* Ni₂B/InAs(110) Schottky junction: ML-r2SCAN interface energy 1.27 J/m²
* ScZn/SiGe(001) Schottky junction: ML-r2SCAN interface energy -0.34 J/m²
* Au₂Ga/AlN(10-10) Schottky junction: ML-r2SCAN interface energy 1.38 J/m²
* ScRh3 on ZnSe(110): ML-r2SCAN interface energy 0.06 J/m²